Surrogate-model predictions

ML-estimated HSE06 run on monoclinic ZrO2, C on O's site next to Fe on Zr's site (remark: shallow levels aren't counted) finished: distance of the -3/-4 level below the conduction band = 1.01 eV
ML-HSE06 run on polar orthorhombic HfO2, Sn occupying one Hf site directly beside one Mn atom in place of a host Hf atom (remark: shallow levels aren't counted) finished: CBM-referenced depth of ε(+1/0) = 4.81 eV